Ta2Nb2Pd [I4/mmm] | ML-DFT (r2SCAN) | estimated band gap: 0.00 eV